## triclinic Ti₃Cu₁₈Mo₃Ru₆Au₁₀ [P1, triclinic]
ML-DFT (r2SCAN) results
bare plasma frequency ωpl: 2.53 eV

## In₀.₅Ga₀.₅As₀.₃₁₂₅P₀.₆₈₇₅/GaAs₀.₈₇₅P₀.₁₂₅ heterojunction on GaAs(001)
ML-HSE06 + spin-orbit coupling results
remark: this method failed a lab check
conduction-band edge of GaAs₀.₈₇₅P₀.₁₂₅ above that of In₀.₅Ga₀.₅As₀.₃₁₂₅P₀.₆₈₇₅: 0.07 eV